ML estimates for possibly hypothetical materials (not calculations)

When monoclinic FrLi3Tl4Ga6Cl26 in P2 is calculated with ML-r2SCAN with spin–orbit coupling, the SOC-induced conduction-band spin splitting is 30.4 meV.
When tetragonal Cs4TlBr5 in I4 is calculated with ML-r2SCAN with spin–orbit coupling, the SOC-induced conduction-band spin splitting is 6.5 meV.
We ran ML-r2SCAN with spin–orbit coupling on RaAgTeF in P4/nmm and found that its SOC-induced conduction-band spin splitting is 0.0 meV.
When tetragonal Rb2SrCl4 in I4/mmm is calculated with ML-r2SCAN with spin–orbit coupling, the SOC-induced conduction-band spin splitting is 0.0 meV.
We ran ML-r2SCAN with spin–orbit coupling on monoclinic RbTlPbS3 in C2/m and found that its SOC-induced conduction-band spin splitting is 0.0 meV.
We ran ML-r2SCAN with spin–orbit coupling on monoclinic C7H4FO5PFe2 in P2_1/c and found that its SOC-induced conduction-band spin splitting is 0.0 meV.
When orthorhombic Tl2Sb(SO4)F3 in P2_12_12_1 is calculated with ML-r2SCAN with spin–orbit coupling, the SOC-induced conduction-band spin splitting is 46.8 meV.
When monoclinic CsLaMo2O8 in P2/c is calculated with ML-r2SCAN with spin–orbit coupling, the SOC-induced conduction-band spin splitting is 0.0 meV.
We ran ML-r2SCAN with spin–orbit coupling on monoclinic Na2TiH2F8 in C2/m and found that its SOC-induced conduction-band spin splitting is 0.0 meV.
When tetragonal Ba8Bi5F in I-4 is calculated with ML-r2SCAN with spin–orbit coupling, the SOC-induced conduction-band spin splitting is 0.0 meV.
We ran ML-r2SCAN with spin–orbit coupling on monoclinic SnSi4O9 in C2 and found that its SOC-induced conduction-band spin splitting is 13.4 meV.
We ran ML-r2SCAN with spin–orbit coupling on monoclinic RbLiCdH4 in P2_1/m and found that its SOC-induced conduction-band spin splitting is 0.0 meV.
We ran ML-r2SCAN with spin–orbit coupling on K3TlI2O8 in Ibca and found that its SOC-induced conduction-band spin splitting is 0.0 meV.
We ran ML-r2SCAN with spin–orbit coupling on Sr2YSbO6 in Pm-3m and found that its SOC-induced conduction-band spin splitting is 0.0 meV.
We ran ML-r2SCAN with spin–orbit coupling on monoclinic NaTa(NbO4)2 in C2/m and found that its SOC-induced conduction-band spin splitting is 0.0 meV.
When orthorhombic RbLiGd2O4 in Cmcm is calculated with ML-r2SCAN with spin–orbit coupling, the SOC-induced conduction-band spin splitting is 0.0 meV.
When monoclinic SiI4 (silicon tetraiodide) in C2/c is calculated with ML-r2SCAN with spin–orbit coupling, the SOC-induced conduction-band spin splitting is 0.0 meV.
We ran ML-r2SCAN with spin–orbit coupling on tetragonal Ba3LuScCl2O5 in I4/mmm and found that its SOC-induced conduction-band spin splitting is 0.0 meV.
We ran ML-r2SCAN with spin–orbit coupling on triclinic Li4GeO4 (lithium orthogermanate) in P-1 and found that its SOC-induced conduction-band spin splitting is 0.0 meV.
We ran ML-r2SCAN with spin–orbit coupling on orthorhombic NaAuO2 (sodium aurate) in Cmcm and found that its SOC-induced conduction-band spin splitting is 0.0 meV.
When LiAgPtF6 in P312 is calculated with ML-r2SCAN with spin–orbit coupling, the SOC-induced conduction-band spin splitting is 24.8 meV.
When cubic CsAlO2 (cesium aluminate) in Fd-3m is calculated with ML-r2SCAN with spin–orbit coupling, the SOC-induced conduction-band spin splitting is 0.0 meV.
We ran ML-r2SCAN with spin–orbit coupling on hexagonal BaSn2Al2N4 in P6_3/m and found that its SOC-induced conduction-band spin splitting is 0.0 meV.
We ran ML-r2SCAN with spin–orbit coupling on triclinic Ba2Sr4Si2NF in P1 and found that its SOC-induced conduction-band spin splitting is 0.0 meV.
When cubic Cs2AgYCl6 in Fm-3m is calculated with ML-r2SCAN with spin–orbit coupling, the SOC-induced conduction-band spin splitting is 0.0 meV.
When trigonal Ag5Br4I in P3m1 is calculated with ML-r2SCAN with spin–orbit coupling, the SOC-induced conduction-band spin splitting is 0.0 meV.
When orthorhombic Ca5Sn2As6 in Pbam is calculated with ML-r2SCAN with spin–orbit coupling, the SOC-induced conduction-band spin splitting is 0.0 meV.
We ran ML-r2SCAN with spin–orbit coupling on monoclinic LaIn5N6 in C2/m and found that its SOC-induced conduction-band spin splitting is 0.0 meV.
When monoclinic CaUSn4Pt2S12 in C2 is calculated with ML-r2SCAN with spin–orbit coupling, the SOC-induced conduction-band spin splitting is 26.9 meV.
When orthorhombic RaSc2Te4 in Pnma is calculated with ML-r2SCAN with spin–orbit coupling, the SOC-induced conduction-band spin splitting is 0.0 meV.
When orthorhombic NaF (sodium fluoride) in Pbcm is calculated with ML-r2SCAN with spin–orbit coupling, the SOC-induced conduction-band spin splitting is 0.0 meV.
When triclinic C25H35ClO4 in P1 is calculated with ML-r2SCAN with spin–orbit coupling, the SOC-induced conduction-band spin splitting is 0.0 meV.